Estimates for ideal, clean interfaces

Q: What does ML-estimated r2SCAN+rVV10 give for the rutile-structured GeO2 (101)/CuZn (110) interface (remark: this method failed a lab check: a work of adhesion's change between two substrates)?
A: The work of separation is 1.53 J/m².

Task: estimate the ML-estimated r2SCAN+rVV10 result for Fddd Ag2SeO4(011) on P31c Ge3N4(10-10).
Answer: work of separation 1.69 J/m²

Q: What does ML-estimated r2SCAN+rVV10 give for tetragonal YB4 (001)/tetragonal ZrS (001)?
A: The work of separation is 1.49 J/m².

Q: What does ML-estimated r2SCAN+rVV10 give for cubic PdCu3 (100)/cubic RuS2 (100) (remark: this method failed a lab check: work of separation)?
A: The work of separation is 2.04 J/m².

Task: estimate the ML-estimated r2SCAN+rVV10 result for rhombohedral Bi2Te3 (0001)/orthorhombic LiC (112).
Answer: work of separation 0.33 J/m²

Task: estimate the ML-estimated r2SCAN+rVV10 result for I4/m Ti4O5(101) on Pnma LaYO3(100) (remark: this method failed a lab check: work of separation).
Answer: work of separation 2.04 J/m²

Task: estimate the ML-estimated r2SCAN+rVV10 result for the BeO (11−20)/Cr (110) interface (remark: this method failed a lab check: a work of adhesion's change between two substrates).
Answer: work of separation 1.2 J/m²

Q: What does ML-estimated r2SCAN+rVV10 give for I4/m Hf5Te4(110) on P4/nmm CaHBr(001) (remark: this method failed a lab check: work of separation)?
A: The work of separation is 0.35 J/m².